ML-r2SCAN meta-GGA predicts that Sr2Y4Mg6GaRu2 (space group P-31m, no. 162) has a C44 of 20 GPa. ML-r2SCAN meta-GGA gives Ga2SiS4F2 (space group Pnma, no. 62) (at 300 K) a 50% quantile of the κL-weighted phonon frequency distribution of 42 1/cm. ML-r²SCAN+rVV10 gives Cd3Si2GeSe6S3 (space group P2/c, no. 13) a vibrational free energy at 100 K of 29 meV/atom. ML-r2SCAN meta-GGA gives Lu2TiRu3 (space group P4/mmm) a lowest plasmon energy of 12 eV.